Machine-learning estimates (not simulated directly)

At the ML-r²SCAN with HSE06 band edges level, an In vacancy (V_{In}) in Ac2InAlO6 (R-3, No. 148) (in the growth limit that most favours this defect) (remark: further charges may be stable) shows a formation energy with Fermi level in mid gap of 0.3 eV.